Machine-learning estimates, not calculations

A nearest-neighbor pair of a N interstitial and a C atom occupying an O site in α-Al2O3 was studied in estimated HSE06, where its binding energy with the Fermi level at mid-gap equals 2.05 eV.
Interstitial Li beside an Y atom occupying a Hf site in monoclinic HfO2 was studied in ML-HSE06, where its stabilization energy of the pair in Y_Hf(-1) + Li_i(-1) → Y_Hf–Li_i(-2) equals -0.02 eV.